ScMg2Cs [I4/mmm, no. 139] | ML-rev-vdW-DF2 | ΔHf 0.1 eV atom⁻¹
Ru3Ni7Ga2Ca9 [P21/m, no. 11] | ML-r2SCAN meta-GGA | ΔHf -0.2 eV atom⁻¹
IrLiRb2Cl6 [Fm-3m, no. 225] | ML-r2SCAN meta-GGA | ΔHf -1.7 eV atom⁻¹
Ag2NiCuGa2 [R3m, no. 160] | ML-r2SCAN meta-GGA | ΔHf -0.1 eV atom⁻¹
W3Ti2Sb5 [Ama2, no. 40] | ML-r2SCAN meta-GGA | ΔHf -0.1 eV atom⁻¹
β-silver gallium oxide | ML-r2SCAN+rVV10 | ΔHf -1.3 eV atom⁻¹
W3Sr2O10 [C2/m, no. 12] | ML-r2SCAN+U | ΔHf -2.6 eV atom⁻¹
Rh4TeS8 [F-43m, no. 216] | ML-r2SCAN meta-GGA | ΔHf -0.4 eV atom⁻¹